Estimates, from a fitted model

ML-estimated temperature of fusion [K]
sodium telluride (Na5Te3): 1133
MnIBr: 867
CsNaSc3C2N5: 1477
thallium lead iodide (TlPb2I5): 656
Ho-Sc compound HoSc: 1623
neodymium gadolinium oxide (NdGdO3): 2445
Tl2Te5: 659
barium gadolinium iodide (Ba2Gd3I13): 896